Approximate values from a learned model for possibly hypothetical materials (not calculations).

crystal	theory	result
NaHF2(11-20) with a Nb2O5(100) overlayer	ML-r²SCAN+rVV10 with HSE06 band edges	CBO (Nb2O5 − NaHF2) -3.21 eV
P2/c ZnWO4(110) on P42/mbc SeO2(100)	ML-r²SCAN+rVV10 with HSE06 band edges	CBO (ZnWO4 − SeO2) 0.03 eV